Estimates for ideal, clean interfaces

When P6$_{3}$/mmc Cr$_{2}$AlC(0001) grown on R-3m YOF(01-12) is calculated with estimated r²SCAN+rVV10 (remark: this method failed a lab check: work of separation), the work of separation is 1.45 J m⁻².

When Fm-3m InTe(111) on P6322 Ni3N(0001) is calculated with estimated r²SCAN+rVV10, the work of separation is 2.15 J m⁻².

When Fm-3m InTe(110) on Pa-3 PtAs2(100) is calculated with estimated r²SCAN+rVV10 (remark: this method failed a lab check: work of separation), the work of separation is 1.07 J m⁻².

We ran estimated r²SCAN+rVV10 on I4/mmm MoSi$_{2}$(110) grown on P-3m1 Sc$_{2}$C(01-11) and found that its work of separation is 2.81 J m⁻².

When C2/m Sr$_{2}$Ru$_{3}$O$_{10}$(100) grown on I4/mmm WSi$_{2}$(001) is calculated with estimated r²SCAN+rVV10, the work of separation is 2.49 J m⁻².

We ran estimated r²SCAN+rVV10 on R-3c LaCuO$_{3}$(10-14) grown on I4/mmm MoSi$_{2}$(001) and found that its work of separation is 3.39 J m⁻².

When SrBi₂O₄ (100) on a RbLaS₂ (101̄4) substrate is calculated with estimated r²SCAN+rVV10, the work of separation is 0.37 J m⁻².

We ran estimated r²SCAN+rVV10 on I4$_{1}$md TaAs(101) grown on Fm-3m PbS(100) (remark: this method failed a lab check: work of separation) and found that its work of separation is 1.11 J m⁻².

We ran estimated r²SCAN+rVV10 on Pm-3m CuAu$_{3}$(100) grown on Fm-3m Pd(100) and found that its work of separation is 4.01 J m⁻².

We ran estimated r²SCAN+rVV10 on Pm-3m NbIr$_{3}$(111) grown on Fd-3m ScNi$_{2}$(110) and found that its work of separation is 4.65 J m⁻².

We ran estimated r²SCAN+rVV10 on Fd-3m NdPt2(111) on Pm-3m TiIr3(111) and found that its work of separation is 4.05 J m⁻².

We ran estimated r²SCAN+rVV10 on Fd-3m TiW(100) [bcc (100)] grown on I4/mmm Ba$_{4}$As$_{2}$O(001) (remark: this method failed a lab check: work of separation) and found that its work of separation is 1.38 J m⁻².